La3Ir7Sn2 intermetallic [R-3m]
functional: ML-DFT (r2SCAN)
optical absorption per unit volume of a small spherical particle in water between 400 and 700 nm: 13.5 μm²/μm³

Zr4W2Al3C3 (zirconium tungsten aluminum carbide) [C2/c]
functional: ML-DFT (r2SCAN)
optical absorption per unit volume of a small spherical particle in water between 400 and 700 nm: 12.8 μm²/μm³

MnFeGe2 [Pmn21]
functional: ML-DFT (r2SCAN)
optical absorption per unit volume of a small spherical particle in water between 400 and 700 nm: 13.5 μm²/μm³

La2Co3Ga intermetallic [R-3m]
functional: ML-DFT (r2SCAN)
optical absorption per unit volume of a small spherical particle in water between 400 and 700 nm: 12.6 μm²/μm³

Ca3Mn4Ag4 intermetallic [Imm2]
functional: ML-DFT (r2SCAN)
optical absorption per unit volume of a small spherical particle in water between 400 and 700 nm: 28.4 μm²/μm³

Ni3Zn intermetallic [C2/m]
functional: ML-DFT (r2SCAN)
optical absorption per unit volume of a small spherical particle in water between 400 and 700 nm: 18.3 μm²/μm³

La2RhAu3Zn4 [P-6m2]
functional: ML-DFT (r2SCAN)
optical absorption per unit volume of a small spherical particle in water between 400 and 700 nm: 21.2 μm²/μm³

Ba3NiIn3Si2 [P42mc]
functional: ML-DFT (r2SCAN)
optical absorption per unit volume of a small spherical particle in water between 400 and 700 nm: 17.1 μm²/μm³

Lu2Pt17 [R-3m]
functional: ML-DFT (r2SCAN)
optical absorption per unit volume of a small spherical particle in water between 400 and 700 nm: 14.7 μm²/μm³

Ni3Ir11Ru7 intermetallic [Cmcm]
functional: ML-DFT (r2SCAN)
optical absorption per unit volume of a small spherical particle in water between 400 and 700 nm: 6.72 μm²/μm³

Ba2Mo3W5Sn intermetallic [P-6m2]
functional: ML-DFT (r2SCAN)
optical absorption per unit volume of a small spherical particle in water between 400 and 700 nm: 10.1 μm²/μm³

Sc8AlGe3Au8 [P4/mbm]
functional: ML-DFT (r2SCAN)
optical absorption per unit volume of a small spherical particle in water between 400 and 700 nm: 15.9 μm²/μm³

Au2Fe2GaSiV6 [P4/mmm]
functional: ML-DFT (r2SCAN)
optical absorption per unit volume of a small spherical particle in water between 400 and 700 nm: 11.5 μm²/μm³

Ca2HgGe9 (calcium mercury germanide) [P4/mmm]
functional: ML-DFT (r2SCAN)
optical absorption per unit volume of a small spherical particle in water between 400 and 700 nm: 8.59 μm²/μm³

Ba2CaAg3Bi4 intermetallic [P-4m2]
functional: ML-r2SCAN+rVV10
optical absorption per unit volume of a small spherical particle in water between 400 and 700 nm: 13.5 μm²/μm³

Hf2Ni3Al5 intermetallic [Cmc21]
functional: ML-DFT (r2SCAN)
optical absorption per unit volume of a small spherical particle in water between 400 and 700 nm: 14.4 μm²/μm³

Sn2Pt2Ga intermetallic [C2/c]
functional: ML-DFT (r2SCAN)
optical absorption per unit volume of a small spherical particle in water between 400 and 700 nm: 14.3 μm²/μm³

Bi3Sr3N4 (bismuth strontium nitride) [P4mm]
functional: ML-DFT (r2SCAN)
optical absorption per unit volume of a small spherical particle in water between 400 and 700 nm: 20.8 μm²/μm³

YSi2 [I41/amd]
functional: ML-DFT (r2SCAN)
optical absorption per unit volume of a small spherical particle in water between 400 and 700 nm: 15.6 μm²/μm³

WCr3 [Fm-3m]
functional: ML-DFT (r2SCAN)
optical absorption per unit volume of a small spherical particle in water between 400 and 700 nm: 6.25 μm²/μm³

LaPd6Ir6 intermetallic [P3m1]
functional: ML-DFT (r2SCAN)
optical absorption per unit volume of a small spherical particle in water between 400 and 700 nm: 11.9 μm²/μm³

BiInNb6Ta6W2 [P-1]
functional: ML-DFT (r2SCAN)
optical absorption per unit volume of a small spherical particle in water between 400 and 700 nm: 11.9 μm²/μm³

CaRuAu intermetallic [P4/nmm]
functional: ML-DFT (r2SCAN)
optical absorption per unit volume of a small spherical particle in water between 400 and 700 nm: 15.6 μm²/μm³

ZnGa2As2 (zinc gallium arsenide) [Pmn21]
functional: ML-r2SCAN+rVV10
optical absorption per unit volume of a small spherical particle in water between 400 and 700 nm: 6.14 μm²/μm³